| Compound | Space group | Case | Method | Remark | Result |
|---|---|---|---|---|---|
| orthorhombic Gd₄P₃N | Pbca | B_Gd | an ML model of the study of a defect (r2SCAN, against HSE06's band edges) | further charges may be stable | defect's formation energy in mid-gap, under the growth that favours it 2.77 eV |
| trigonal Cs₂PdC₂ | P3̄m1 | Hᵢ | an ML model of the study of a defect (r2SCAN, against HSE06's band edges) | further charges may be stable | defect's formation energy in mid-gap, under the growth that favours it 1.06 eV |
| orthorhombic CuGaSeS | I2₁2₁2₁ | F_Se, in the growth that favours it most | ML-r2SCAN with HSE06 band edges | further charges may be stable | formation energy with Fermi level in mid gap 1.54 eV |
| tetragonal Ca₄Bi₂O | I4/mmm | La_Ca | an ML model of the study of a defect (r2SCAN+rVV10, against HSE06's band edges) | further charges may be stable | defect's formation energy in mid-gap, under the growth that favours it -0.14 eV |
| tetragonal BaThO₃ | I4/mcm | Tm_Th, in the growth that favours it most | ML-r2SCAN with HSE06 band edges | further charges may be stable | formation energy with Fermi level in mid gap -0.36 eV |
| orthorhombic Mg₃Bi₂TeO₈ | Aem2 | Pb_Bi, in the growth that favours it most | ML-r2SCAN+rVV10 with HSE06 band edges | further charges may be stable | formation energy with Fermi level in mid gap 0.15 eV |
| B13As3 | P1 | Be on B's site, in the growth that favours it most | ML-r2SCAN+rVV10 with HSE06 band edges | further charges may be stable | formation energy with Fermi level in mid gap 1.09 eV |
| monoclinic Mg₂CdTe₃ | Cc | Hᵢ, in the growth that favours it most | ML-r2SCAN+rVV10 with HSE06 band edges | further charges may be stable | formation energy with Fermi level in mid gap 1.98 eV |
| orthorhombic La₂Mo₃O₁₂ | Pbcn | Mg_La, in the growth that favours it most | ML-r2SCAN with HSE06 band edges | further charges may be stable | formation energy with Fermi level in mid gap 1.77 eV |
| trigonal PtSiO₄ | P3₁21 | H_O, in the growth that favours it most | ML-r2SCAN with HSE06 band edges | further charges may be stable | formation energy with Fermi level in mid gap 2.12 eV |
| orthorhombic SnPdS₂ | Cmcm | V_Sn, in the growth that favours it most | ML-r2SCAN+rVV10 with HSE06 band edges | further charges may be stable | formation energy with Fermi level in mid gap 1.09 eV |
| monoclinic Ag₂HfI₂Cl₄ | P2/c | S_Cl | an ML model of the study of a defect (r2SCAN+rVV10, against HSE06's band edges) | further charges may be stable | defect's formation energy in mid-gap, under the growth that favours it 0.40 eV |
| monoclinic As₂Te₃ | P2₁/m | Hᵢ | an ML model of the study of a defect (r2SCAN+rVV10, against HSE06's band edges) | further charges may be stable | defect's formation energy in mid-gap, under the growth that favours it 1.46 eV |
| orthorhombic MgCd₃Sb₈ | C222 | N_Sb, in the growth that favours it most | ML-r2SCAN with HSE06 band edges | further charges may be stable | formation energy with Fermi level in mid gap 2.89 eV |
| tetragonal BaLaAlTiO₆ | P4/nmm | Hᵢ | an ML model of the study of a defect (r2SCAN, against HSE06's band edges, with one trapped carrier's self-interaction removed) | further charges may be stable | defect's formation energy in mid-gap, under the growth that favours it 1.02 eV |
| Cs3SmSb2 | Pccm | Sm on Sb's site, in the growth that favours it most | ML-r2SCAN with HSE06 band edges | further charges may be stable | formation energy with Fermi level in mid gap 2.37 eV |
| trigonal AgZnAlF₆ | P3̄1c | Co_Ag, in the growth that favours it most | ML-r2SCAN with HSE06 band edges | further charges may be stable | formation energy with Fermi level in mid gap 1.62 eV |
| cubic FrRbKAs | F4̄3m | V_Rb, in the growth that favours it most | ML-r2SCAN+rVV10 with HSE06 band edges | further charges may be stable | formation energy with Fermi level in mid gap 0.16 eV |
| Sn3O4 | P42/mbc | F on O's site, in the growth that favours it most | ML-r2SCAN with HSE06 band edges | further charges may be stable | formation energy with Fermi level in mid gap 0.56 eV |
| tetragonal MoO₂ | I4₁/a | V_Mo, in the growth that favours it most | ML-r2SCAN with HSE06 band edges | further charges may be stable | formation energy with Fermi level in mid gap 2.75 eV |
| hexagonal SiC | P6₃mc | Zn_Si | an ML model of the study of a defect (r2SCAN, against HSE06's band edges) | further charges may be stable | defect's formation energy in mid-gap, under the growth that favours it 3.46 eV |
| BaSe3 | Cmc21 | N on Se's site, in the growth that favours it most | ML-r2SCAN+rVV10 with HSE06 band edges | further charges may be stable | formation energy with Fermi level in mid gap 3.54 eV |
| BaGe2 | Pnma | Ga on Ge's site, in the growth that favours it most | ML-r2SCAN with HSE06 band edges | further charges may be stable | formation energy with Fermi level in mid gap 0.53 eV |
| tetragonal Cd₂SSe | I4̄2d | V_Se, in the growth that favours it most | ML-r2SCAN+rVV10 with HSE06 band edges | further charges may be stable | formation energy with Fermi level in mid gap 1.14 eV |
| beta-ZrNBr | - | vanadium atom occupying a Zr lattice site, in the growth that favours it most | ML-r2SCAN+rVV10 with HSE06 band edges | further charges may be stable | formation energy with Fermi level in mid gap 1.22 eV |
| orthorhombic MgZnO₂ | Pna2₁ | Mg_Zn, in the growth that favours it most | ML-r2SCAN with HSE06 band edges | further charges may be stable | formation energy with Fermi level in mid gap 0.10 eV |
| rhombohedral Y₆WO₁₂ | R3̄ | vanadium atom occupying a W lattice site, in the growth that favours it most | ML-r2SCAN with HSE06 band edges | further charges may be stable | formation energy with Fermi level in mid gap 0.87 eV |
| CuZn2GaTe4 | I-42m | F on Te's site | an ML model of the study of a defect (r2SCAN, against HSE06's band edges) | further charges may be stable | defect's formation energy in mid-gap, under the growth that favours it 2.19 eV |
| tetragonal Ba₂ZrO₄ | I4/mmm | Nb_Zr, in the growth that favours it most | ML-r2SCAN with HSE06 band edges | further charges may be stable | formation energy with Fermi level in mid gap -0.87 eV |
| AgP15 | P-1 | C on P's site | an ML model of the study of a defect (r2SCAN+rVV10, against HSE06's band edges) | further charges may be stable | defect's formation energy in mid-gap, under the growth that favours it 1.97 eV |
| triclinic LiHgTe₂BS₅ | P1 | F_S | an ML model of the study of a defect (r2SCAN+rVV10, against HSE06's band edges, with one trapped carrier's self-interaction removed) | further charges may be stable | defect's formation energy in mid-gap, under the growth that favours it 1.04 eV |
| ferroelectric orthorhombic ZrO₂ | - | Feᵢ | an ML model of the study of a defect (r2SCAN, against HSE06's band edges) | further charges may be stable | defect's formation energy in mid-gap, under the growth that favours it 2.74 eV |